# Estimates from a network trained on simulations (not simulated directly)

Compound & Symmetry & Theory & Predicted minimum direct band gap with spin-orbit coupling [eV] \\
\hline
rubidium potassium sodium chloride Rb$_2$K$_3$NaCl$_6$ & C2/m & ML-r²SCAN+rVV10 & 5.56 \\